Estimates for ideal, clean interfaces

* TiN(100) covered by TiAl3(112): surrogate r2SCAN+rVV10 W_sep 1.6 J/m^2
* Hf5Te4(110) covered by Pt3Ge(112): surrogate r2SCAN+rVV10 W_sep 2.4 J/m^2
* Fm-3m LaTe(100) on Pm-3m YZn(110): surrogate r2SCAN+rVV10 W_sep 1.2 J/m^2
* Fm-3m NiSi2(110) on Fm-3m NaI(110): surrogate r2SCAN+rVV10 (remark: this method failed a lab check: work of separation) W_sep 0.3 J/m^2
* LaMg2(110) covered by Nb(110): surrogate r2SCAN+rVV10 W_sep 2.4 J/m^2
* Fm-3m Ni(111) on P-3m1 TiTe2(0001): surrogate r2SCAN+rVV10 W_sep 1.6 J/m^2
* I4/mmm Ba2ZrO4(001) on Cmc21 Cs2S3(110): surrogate r2SCAN+rVV10 W_sep 0.2 J/m^2
* TiSi-terminated Ti5Si3(10−11) (Mn5Si3 structure)/Sr(001) interface: surrogate r2SCAN+rVV10 (remark: this method has passed no lab check, and failed one on pairs that react) W_sep 1.7 J/m^2
* LaGa2(0001) covered by Ta(100): surrogate r2SCAN+rVV10 W_sep 3.3 J/m^2
* HfSi(210) covered by tetragonal MoO2(100): surrogate r2SCAN+rVV10 W_sep 1.9 J/m^2
* ThO2(111) covered by RbErO2(10-14): surrogate r2SCAN+rVV10 W_sep 0.9 J/m^2
* hexagonal MoS2(0001) covered by ErMg(100): surrogate r2SCAN+rVV10 (remark: this method failed a lab check: work of separation) W_sep 2 J/m^2